Machine-learning estimates, not calculations

Calculations on the Sc–P complex (Sc_Hf–P_Hf) in ferroelectric orthorhombic HfO2 with ML-predicted hybrid DFT (HSE06) (remark: shallow levels aren't counted) yield a (2−/4−) thermodynamic transition level below the conduction band edge of 0.85 eV.